# Learned estimates of DFT results for known or invented materials (not simulated directly)

## Si₀.₂₁₈₇₅Ge₀.₆₅₆₂₅Sn₀.₁₂₅/AlP interface grown on GaAs(001)
ML-HSE06 + spin-orbit coupling results
remark: this method failed a lab check
Ev(Si₀.₂₁₈₇₅Ge₀.₆₅₆₂₅Sn₀.₁₂₅) - Ev(AlP): 1.59 eV

## Zn₀.₈₁₂₅Cd₀.₁₈₇₅S/Ga₀.₂₅Al₀.₇₅P₀.₈₁₂₅Sb₀.₁₈₇₅ interface grown on In₀.₃₁₂₅Ga₀.₆₈₇₅P(001)
ML-HSE06 + spin-orbit coupling results
remark: this method failed a lab check
Ev(Zn₀.₈₁₂₅Cd₀.₁₈₇₅S) - Ev(Ga₀.₂₅Al₀.₇₅P₀.₈₁₂₅Sb₀.₁₈₇₅): -1.21 eV